Estimates, from a fitted model

ML-estimated characteristic Debye temperature [K]:
cubic As₁₂BaRu₄ (Im3̄, cubic): 350
Ti7Ta3: 198
CeCd₂Co₄: 265
Si3AsRu2: 477
Zr0.2Hf0.8V2Ga4: 428
Nb0.81Hf0.19 (Im-3m): 232
cubic LuFe₃ (Pm3̄m, cubic): 334
hexagonal Nb₇Ni₃B₈ (P6/mmm, hexagonal): 675
Cu0.03Mo0.08Ta0.92S2: 256
Mg₃CoTe₄: 194
Li₂Ga₃C: 394
TiSi₂Sn₄: 281
Nb₀.₈₄Zr₀.₁₆: 251
B₂PSe: 493
PrFe9Au4 (I4/mcm): 272
HoCr₃Te₀.₀₅B₄Se₁₁.₉₅: 250